{"compound": "Ba₃Sm₂Cu₂PtO₁₀", "space_group": "C2/m", "method": "ML-DFT-r2SCAN", "valence band DOS mass [m₀]": 8.0}
{"compound": "RbBaCrH₆", "space_group": "P3m1", "method": "ML-DFT-r2SCAN", "valence band DOS mass [m₀]": 35.8}
{"compound": "SrMgOsO6", "space_group": "P312", "method": "ML-r2SCAN+U", "valence band DOS mass [m₀]": 8.9}
{"compound": "Pr3BiO3", "space_group": "P4/nmm", "method": "ML-DFT-r2SCAN", "valence band DOS mass [m₀]": 1.56}
{"compound": "Sr₃NdY₃MnAs₄O₄", "space_group": "P2₁", "method": "ML-DFT-r2SCAN", "valence band DOS mass [m₀]": 3.45}
{"compound": "RaGe(BO₃)₂", "space_group": "R3̄", "method": "ML-DFT-r2SCAN", "valence band DOS mass [m₀]": 8.7}
{"compound": "CoCr3(PO4)4", "space_group": "Pm", "method": "ML-r2SCAN+U", "valence band DOS mass [m₀]": 4.7}
{"compound": "Na2RuO3", "space_group": "C2/c", "method": "ML-DFT-r2SCAN", "valence band DOS mass [m₀]": 10.8}
{"compound": "Ca₂Y₂BiRuO₉", "space_group": "C2/m", "method": "ML-DFT-r2SCAN", "valence band DOS mass [m₀]": 4.1}
{"compound": "EuTiSiO₅", "space_group": "C2/c", "method": "ML-DFT-r2SCAN", "valence band DOS mass [m₀]": 24.7}
{"compound": "Ba2SrF6", "space_group": "P3112", "method": "ML-DFT-r2SCAN", "valence band DOS mass [m₀]": 16.4}
{"compound": "Rb₂PuTa₃O₁₂", "space_group": "R3̄m", "method": "ML-DFT-r2SCAN", "valence band DOS mass [m₀]": 7.0}
{"compound": "ScWMoO₆", "space_group": "P3̄1c", "method": "ML-r2SCAN+U", "valence band DOS mass [m₀]": 11.4}
{"compound": "RaErF₅", "space_group": "C2/c", "method": "ML-DFT-r2SCAN", "valence band DOS mass [m₀]": 11.0}
{"compound": "C₂₀H₂₈MnS₆", "space_group": "P1̄", "method": "ML-r2SCAN+rVV10", "valence band DOS mass [m₀]": 8.7}
{"compound": "ordered Cs₂.₅Li₀.₅As", "space_group": "P6₃/mmc", "method": "ML-r2SCAN+rVV10", "valence band DOS mass [m₀]": 4.5}
{"compound": "ordered Mg₀.₅Zn₀.₅SiP₂", "space_group": "I4̄", "method": "ML-r2SCAN+rVV10", "valence band DOS mass [m₀]": 1.33}
{"compound": "K2FrIrF6", "space_group": "Pbca", "method": "ML-DFT-r2SCAN", "valence band DOS mass [m₀]": 29.9}
{"compound": "Rb3CaMn2F9", "space_group": "P-3m1", "method": "ML-r2SCAN+U", "valence band DOS mass [m₀]": 30.9}
{"compound": "Be₁₂Sn₂O₁₅", "space_group": "Pmc2₁", "method": "ML-DFT-r2SCAN", "valence band DOS mass [m₀]": 4.4}
{"compound": "MgVAsO₆", "space_group": "P3̄1c", "method": "ML-DFT-r2SCAN", "valence band DOS mass [m₀]": 10.1}
{"compound": "La8Mn3Mo2N15", "space_group": "Cc", "method": "ML-DFT-r2SCAN", "valence band DOS mass [m₀]": 6.2}
{"compound": "AcYSe₃", "space_group": "Pnnm", "method": "ML-r2SCAN+rVV10", "valence band DOS mass [m₀]": 0.81}
{"compound": "Hf₂ZrGeO₈", "space_group": "I4̄2m", "method": "ML-r2SCAN+rVV10", "valence band DOS mass [m₀]": 4.7}